Surrogate-model predictions

When a single Se atom replacing N next to F on the N sublattice in wurtzite GaN is calculated with surrogate HSE06, the energy gain upon F_N(+2) + Se_N(+1) → F_N–Se_N(+3) is -0.75 eV.
When the nearest-neighbour configuration of Sr at a site normally held by Si and a single Fe interstitial in hafnon, HfSiO4 is calculated with surrogate HSE06 (remark: shallow levels aren't counted), the ε(+2/+1) − E_V is 1.45 eV.
We ran ML-HSE06 on Ni in place of one Hf atom beside Ca on the Hf site in monoclinic HfO2 [P21/c] and found that its fixed-charge binding energy (q = 0) is 1.03 eV.
We ran ML-predicted HSE06 on the Mg_Zr-V_Zr complex in monoclinic ZrO2 and found that its binding energy (positive if they attract) (Mg_Zr(-2) + v_Zr(0) → Mg_Zr–v_Zr(-2)) is 0.6 eV.
We ran ML-r2SCAN on Ti on the Si site paired with a Si vacancy in the -2 charge state in 3C-SiC and found that its hopping barrier for long-range diffusion is 4.09 eV.
When the nearest-neighbour pair of Be at an interstitial site and the F interstitial in hexagonal BN is calculated with ML-predicted HSE06 (remark: shallow levels aren't counted), the transition level for +1/-1 relative to the VBM is 4.54 eV.
We ran ML-estimated HSE06 on the 1NN complex of the In vacancy with a single Te atom replacing P in cubic InP [F-43m] and found that its binding energy associated with Te_P(+1) + v_In(-2) → Te_P–v_In(-1) is 1.38 eV.
We ran ML-HSE06 on Mo interstitial in the +4 charge state in BAs [F-43m] (zinc-blende) and found that its kinetic barrier to long-range diffusion is 2.83 eV.
We ran ML-HSE06 on the 1NN complex of Ta on the Ga sublattice with Mg at a site normally held by Ga in β-Ga2O3 [C2/m] and found that its Fermi-level-dependent binding energy at the conduction band's bottom is 0.17 eV.
We ran surrogate HSE06 on Br migration by the interstitial mechanism in GaP [F-43m] (zinc-blende, charge +1) and found that its long-range migration barrier is 1.31 eV.
When Ni substituting Si and migrating via a Si vacancy carrying total charge -1 in Si (diamond-cubic) is calculated with ML-estimated HSE06, the hopping barrier for long-range diffusion is 1.28 eV.
When the Br_As-Si_Ga complex in zinc-blende GaAs is calculated with surrogate HSE06, the binding energy in the neutral charge state is 0.28 eV.
When the As-on-Al substitution and the Ti_Al substitutional defect side by side in wurtzite AlN [P63mc] is calculated with ML-estimated HSE06, the neutral-state association energy is 0.57 eV.
When the H_i defect adjacent to the Ni_i defect in wurtzite ZnO is calculated with ML-estimated HSE06, the pair binding energy for a Fermi level at mid-gap is -0.42 eV.
When the O vacancy immediately neighbouring one Fe atom in place of a host Ti atom in rutile TiO2 is calculated with estimated HSE06, the complex binding energy for total charge +3 is 0.09 eV.
We ran ML-HSE06 on the Br_O-Cr_i complex in crystalline InGaZnO4, with Ga and Zn ordered in rows and found that its binding energy for E_F pinned at the conduction band's bottom is 0.25 eV.